ML-r²SCAN gives Zn2Pd3Au3 (Pmmm, No. 47) a resistivity times mean free path along best axis of 13.3 ×10⁻¹⁶ Ω m².
ML-r²SCAN gives K8In11 (R-3c) a resistivity times mean free path along best axis of 71 ×10⁻¹⁶ Ω m².
ML-r²SCAN gives HoMn4Al8 (I4/mmm, No. 139) a resistivity times mean free path along best axis of 21.1 ×10⁻¹⁶ Ω m².
ML-r²SCAN predicts that Sc2HfNbO (P4/mmm) has a resistivity times mean free path along best axis of 12.1 ×10⁻¹⁶ Ω m².
ML-r²SCAN predicts that Mo2In (Fddd, No. 70) has a resistivity times mean free path along best axis of 11.4 ×10⁻¹⁶ Ω m².
ML-r²SCAN predicts that BaZr3AlZn3Co2 (R-3m) has a resistivity times mean free path along best axis of 21.8 ×10⁻¹⁶ Ω m².
ML-r²SCAN gives Er4ZnSe3 (Cmmm, No. 65) a resistivity times mean free path along best axis of 28.4 ×10⁻¹⁶ Ω m².
ML-r²SCAN predicts that Lu2CoAl4Si2 (I4/mmm, No. 139) has a resistivity times mean free path along best axis of 21.2 ×10⁻¹⁶ Ω m².
ML-r²SCAN gives Ti5GaAs2 (I4/mcm, No. 140) a resistivity times mean free path along best axis of 14.3 ×10⁻¹⁶ Ω m².
ML-r²SCAN predicts that Mg2AgPd3 (Fmmm) has a resistivity times mean free path along best axis of 10.8 ×10⁻¹⁶ Ω m².
ML-r²SCAN gives Mg3Ru2YIn3 (P-62m, No. 189) a resistivity times mean free path along best axis of 15.2 ×10⁻¹⁶ Ω m².
ML-r²SCAN+rVV10 predicts that Nd3CoTe (Pnma) has a resistivity times mean free path along best axis of 29.3 ×10⁻¹⁶ Ω m².
ML-r²SCAN+rVV10 predicts that BaRaVPt2S2 (I-4m2, No. 119) has a resistivity times mean free path along best axis of 28.1 ×10⁻¹⁶ Ω m².
ML-r²SCAN predicts that FeNi2Sb (Pmma, No. 51) has a resistivity times mean free path along best axis of 11.1 ×10⁻¹⁶ Ω m².
ML-r²SCAN gives Ba3Pd4Cu2 (C2/m, No. 12) a resistivity times mean free path along best axis of 23.1 ×10⁻¹⁶ Ω m².
ML-r²SCAN predicts that Ru3CrSb12 (R-3) has a resistivity times mean free path along best axis of 47.5 ×10⁻¹⁶ Ω m².